Output of a DFT surrogate for known or invented materials

- Zn8Be2HfSi5O16(BO3)4 (space group P2, #3): ML-DFT (r2SCAN) high-frequency dielectric constant 2.99
- HgBeTe2 (space group I-42d, #122): ML-DFT (r2SCAN) high-frequency dielectric constant 9.3
- MnUO4 (space group Cmmm): ML-r2SCAN+U and HSE06 high-frequency dielectric constant 5.02
- K5Ti2NbF15 (space group P-4): ML-r2SCAN and HSE06 high-frequency dielectric constant 2.12